Machine-learning estimates, not calculations

| compound | method | remark | W_sep [J m-2] |
|---|---|---|---|
| orthorhombic strontium bismuth tantalate (100) deposited on cubic calcium oxide (100) | ML-estimated r²SCAN+rVV10 | - | 1.2 |
| Fm-3m Ca(110) on Fd-3m Lu2Ti2O7(110) | ML-estimated r²SCAN+rVV10 | this method failed a lab check: work of separation | 1.5 |
| hexagonal strontium(10-11) deposited on monoclinic zirconium tritelluride (001) | ML-estimated r²SCAN+rVV10 | - | 1.7 |
| cubic rubidium hydride (100) deposited on orthorhombic LaOS(201) | ML-estimated r²SCAN+rVV10 | - | 0.6 |
| Tl(0001) on NbO(110) (niobium monoxide structure) | ML-estimated r²SCAN+rVV10 | this method has passed no lab check, and failed one on pairs that react | 1.7 |
| R3m NiS(11-20) on Pm-3m Sc3InN(100) | ML-estimated r²SCAN+rVV10 | - | 3 |
| cubic lanthanum monosulfide (100) deposited on cubic ZrIr3(110) | ML-estimated r²SCAN+rVV10 | - | 2.8 |
| tetragonal Pt3Ge(101) deposited on cubic cobalt aluminide (110) | ML-estimated r²SCAN+rVV10 | - | 3.6 |